Machine-learning estimates, not calculations

ML-estimated HSE06 run on α-Al2O3 in R-3c, 1NN complex of B substituting for Al with an extra O atom between lattice sites (remark: shallow levels aren't counted) finished: transition level above valence band (+2/+1) = 0.7 eV
ML-HSE06 run on c-In2O3, nearest-neighbour configuration of Mn at a site normally held by In and substitutional Li on the In site (remark: shallow levels aren't counted) finished: -1/-2 ionization level above the VBM = 2.37 eV
ML-predicted HSE06 run on monoclinic ZrO2, V_O-V_O complex (remark: shallow levels aren't counted) finished: energy of the +1/0 transition above the valence band top = 4.12 eV
ML-HSE06 run on wurtzite AlN, C_i interstitial beside Be on the Al site (remark: shallow levels aren't counted) finished: position of the -1/-2 level above the VBM = 4.63 eV
estimated HSE06 run on β-Si3N4 in P63/m, Li_i interstitial beside a Mn atom occupying a Si site (remark: shallow levels aren't counted) finished: 0/-1 charge-state transition energy above the VBM = 2.56 eV
ML-estimated HSE06 run on m-HfO2, As on the O site paired with O on the Hf site (remark: shallow levels aren't counted) finished: +1/-1 ionization level above the VBM = 2.99 eV
estimated HSE06 run on diamond cubic Si in Fd-3m, Pd atom occupying a Si site paired with Pt substituting for Si (remark: shallow levels aren't counted) finished: E(+1/0) − E_VBM = 0.27 eV
estimated HSE06 run on wurtzite GaN, Ga_i interstitial beside Ta replacing a Ga atom (remark: shallow levels aren't counted) finished: transition level above valence band (+1/0) = 3.04 eV
surrogate HSE06 run on α-quartz SiO2 in P3221, Sr on Si's site next to Zn on Si's site (remark: shallow levels aren't counted) finished: energy of the -3/-4 transition above the valence band top = 4.77 eV
ML-predicted HSE06 run on ZB GaAs, Cu_Ga substitution paired with substitutional fluorine on the arsenic sublattice (remark: shallow levels aren't counted) finished: transition level above valence band (0/-2) = 1.32 eV
ML-estimated HSE06 run on rhombohedral LaAlO3, nearest-neighbor pair of Sc replacing an Al atom and As replacing a La atom (remark: shallow levels aren't counted) finished: thermodynamic charge transition level (+2/0) from the valence band = 2.4 eV
ML-estimated HSE06 run on 3C-SiC in F-43m, B_Si substitution paired with a Be atom occupying a Si site (remark: shallow levels aren't counted) finished: (0/-1) level measured from the valence band maximum = 0.49 eV
ML-estimated HSE06 run on β-Ga2O3, complex of an In_Ga substitution and interstitial F (remark: shallow levels aren't counted) finished: 0/-1 level relative to the VBM = 1.27 eV
estimated HSE06 run on hexagonal GeO2, nearest-neighbor pair of a Na atom at an interstitial site and substitutional S on the O sublattice (remark: shallow levels aren't counted) finished: location of ε(0/-1) above the valence band edge = 4.29 eV